Surrogate-model predictions

Within ML-HSE06, O at a C site paired with a Ni atom at an interstitial site in diamond is found to have a binding energy for O_C(-1) + Ni_i(-1) → O_C–Ni_i(-2) of 3.14 eV.
Within ML-estimated r2SCAN, Fe on the Si site paired with a Si vacancy, q = +3 in silicon is found to have a migration barrier of 1.54 eV.
Within ML-predicted HSE06, the N-on-O substitution and As at a site normally held by O side by side in α-Al2O3 is found to have a binding energy (positive if they attract) (As_O(+1) + N_O(0) → As_O–N_O(+1)) of 1.86 eV.
Within ML-predicted HSE06, a single S atom replacing O paired with the Hf-on-La substitution at nearest-neighbour distance in hexagonal La2O3 is found to have a binding energy for all-neutral constituents of 0.66 eV.